compound	space group	case	functional	remark	result
S₀.₇₂Te₀.₁₇Sb₀.₁₁ glass	-	-	ML-r2SCAN+rVV10	a learned potential made the glass	ΔE_form 0.05 eV atom⁻¹
Li₃₂ZnHg₇P₁₆	#9	-	ML-HSE06 with spin-orbit coupling where it matters	-	conduction-band effective mass 0.33 m_e
Mg4TiPd15	P4/mmm	-	ML-r2SCAN	-	shear modulus of elasticity 49.0 GPa
LaScCdS₄	#74	-	ML-r2SCAN+rVV10	-	formation enthalpy -1.87 eV atom⁻¹
K₂RuTe₃O₁₂	#166	-	ML-r2SCAN	-	conduction-band effective mass 5.6 m_e
PtTe₂ monolayer contacted by VSe₂	-	-	ML-r2SCAN+rVV10 with HSE06 band edges	this method failed a lab check	electron Schottky barrier 0.83 eV
ScCoNiZn	F-43m	-	ML-r2SCAN	-	plasma frequency 3.42 eV
Ti₂GeC	#194	-	ML-r2SCAN	-	electrical resistivity at 300 K 17.1 μΩ-cm
Zn₀.₈₂Al₀.₁₈Ox glass	-	-	ML-r2SCAN+rVV10	a learned potential made the glass	ΔE_form -1.89 eV atom⁻¹
Na₂Ni₂In	#53	-	ML-r2SCAN+rVV10	-	shear modulus of elasticity 19.3 GPa
amorphous SiO₂/HfO₂ interface modified by an oxide layer of 50 at.% Po and 50 at.% Ce on a cation basis	-	-	ML-r2SCAN	a learned potential made the glass; this method failed a lab check; the HfO2 is largely crystalline	ΔVt -0.716 V
R-3m GeSb₂Te₄(0001) deposited on P-3m1 Ba₅Ta₄O₁₅(0001)	-	-	ML-r2SCAN+rVV10 with HSE06 band edges	-	valence-band offset (GeSb₂Te₄ minus Ba₅Ta₄O₁₅) 1.66 eV
C₇H₂Cl₃N(10-1)	#14	from the bulk band edges	ML-HSE06	-	ionization potential 6.59 eV
Ag₂InFeSe₄	#82	-	ML-r2SCAN	-	conduction-band effective mass 1.61 m_e
Mg2CdTeSe2	Cmc21	-	ML-r2SCAN and r2SCAN+rVV10	-	static k value 7.8
Fm-3m SrS(100) on P-3m1 SrMg2N2(0001)	-	-	ML-r2SCAN+rVV10	this method failed a lab check	separation work 0.60 J m⁻²
Mg₂Al₂Se₄S	#156	-	ML-HSE06, on the structure from r2SCAN+rVV10	-	high-frequency relative permittivity 5.13
SnSe monolayer contacted by Fe(110)	-	-	ML-r2SCAN+rVV10	-	ideal work of separation (unrelaxed) 3.10 J m⁻²
V₈W₃Si	#160	-	ML-r2SCAN	-	shear modulus of elasticity 89 GPa
Y₂SiO₄Se	#15	at 300 K	ML-r2SCAN	-	lattice thermal conductivity κl in the absence of isotopic disorder 2.07 W m⁻¹ K⁻¹
α-Ti₃AlC₂	-	-	ML-r2SCAN	-	electrical resistivity at 300 K 16.5 μΩ-cm
In₃MgAl₂	#123	-	ML-r2SCAN	-	plasma frequency 9.16 eV
CaCu₂Sc₂O₆	#12	-	ML-r2SCAN+U	-	K0 115 GPa
Bi₂Se₃ monolayer contacted by Ta(111)	-	-	ML-r2SCAN+rVV10 with HSE06 band edges	this method failed a lab check	electron Schottky barrier -0.42 eV
Y3NbRu4B8	Pm	-	ML-r2SCAN	-	K0 206 GPa
Gd8Bi2O15	P-3m1	-	ML-r2SCAN	-	shear modulus of elasticity 45.2 GPa
CuSe₆F₂	#2	-	ML-r2SCAN+rVV10	without LO-TO splitting	highest optical phonon frequency at Γ 452 cm^-1
C2/m AlWO₄(20-1) covered by R-3m PtCoO₂(11-20)	-	-	ML-r2SCAN+rVV10 with HSE06 band edges	this method failed a lab check	electron Schottky barrier 0.46 eV
baghdadite (Ca₃ZrSi₂O₉)	-	substitutional Mg on the Ca site	ML-r2SCAN with HSE06 band edges	further charges may be stable	acceptor ionization energy (-/0) 5.84 eV
Co₃Cu₇Ga₂	#166	-	ML-r2SCAN	-	plasma frequency 4.75 eV
P4₂/nmc HgI₂(001) covered by P6₃/mmc C(0001)	-	-	ML-r2SCAN+rVV10 with HSE06 band edges	this method failed a lab check	electron Schottky barrier 0.08 eV
interface of Si₀.₃₇₅Ge₀.₆₂₅ with Si₀.₁₈₇₅Ge₀.₈₁₂₅ on a (110) Ge substrate	-	-	ML-HSE06 + spin-orbit coupling	this method failed a lab check	conduction-band offset (Si₀.₁₈₇₅Ge₀.₈₁₂₅ minus Si₀.₃₇₅Ge₀.₆₂₅) 0.06 eV